Predictions of a model fitted to DFT (not calculations):

When Se_i in rhombohedral Zn8Po2Se3S3 (R3m, No. 160) is calculated with ML-r2SCAN with HSE06 band edges (remark: further charges may be stable), the charge-state transition level (0/+1) referenced to the VBM is 0.0 eV.
We ran ML-r2SCAN+rVV10 on a HfN(100) contact to 1L-α-In2Se3 (tetrahedral In down) and found that its unrelaxed work of separation W_sep is 2.1 J m⁻².